# Estimates from a network trained on simulations for real and hypothetical materials (not first-principles results)

When amorphous Si71La22Ge7 oxide is calculated with ML-r2SCAN+rVV10 (remark: a learned potential made the glass), the Young's modulus is 66 GPa. When glassy Hf$_{0.59}$Ga$_{0.26}$Sr$_{0.15}$O$_{1.72}$ is calculated with ML-r2SCAN+rVV10 (remark: a learned potential made the glass), the Young's modulus is 117 GPa. We ran ML-r2SCAN+rVV10 on amorphous Sb21Ge17Se34Te28 (remark: a learned potential made the glass) and found that its Young's modulus is 19 GPa. We ran ML-r2SCAN+rVV10 on glassy Ga$_{0.47}$P$_{0.26}$Mg$_{0.27}$O$_{1.63}$ (remark: a learned potential made the glass) and found that its Young's modulus is 89 GPa. We ran ML-r2SCAN+rVV10 on glassy Te$_{0.62}$Ge$_{0.27}$Se$_{0.11}$ (remark: a learned potential made the glass) and found that its Young's modulus is 20 GPa. We ran ML-r2SCAN+rVV10 on glassy Hf$_{0.52}$La$_{0.34}$Pb$_{0.08}$Nb$_{0.06}$O$_{1.78}$ (remark: a learned potential made the glass) and found that its Young's modulus is 101 GPa. When glassy Zr$_{0.42}$Si$_{0.37}$Hf$_{0.17}$Ca$_{0.04}$O$_{1.96}$ is calculated with ML-r2SCAN+rVV10 (remark: a learned potential made the glass), the Young's modulus is 102 GPa. We ran ML-r2SCAN+rVV10 on amorphous Sb20Ge33Te24Se23 (remark: a learned potential made the glass) and found that its Young's modulus is 27 GPa.